Formula	Space group	Method	Tensile modulus [GPa]
RbWCl<sub>11</sub>F<sub>2</sub>	No. 2	ML-r²SCAN+rVV10	12.4